Machine-learning estimates, not calculations

Fm-3m Co2MnSi(111) on P-3m1 Ta2C(10-10); ML-r2SCAN+rVV10; interfacial work of separation 5.2 J/m2
cubic Rb2SnCl6(110) on a tetragonal Cu2ZnSiTe4(110) substrate; ML-r2SCAN+rVV10; interfacial work of separation 0.3 J/m2
cubic HoTl(110) on a hexagonal GaN(10-10) substrate; ML-r2SCAN+rVV10 (remark: this method failed a lab check: work of separation); interfacial work of separation 2.42 J/m2
TaN(10-11) [P-6m2] on a rhombohedral RbErS2(10-11) substrate; ML-r2SCAN+rVV10 (remark: this method failed a lab check: work of separation); interfacial work of separation 1.45 J/m2